Estimates for ideal, clean interfaces

ML-estimated r2SCAN+rVV10 run on Fm-3m ScB12(110) on F-43m ZnS(100) (remark: this method failed a lab check: work of separation) finished: work of separation = 1.71 J m⁻²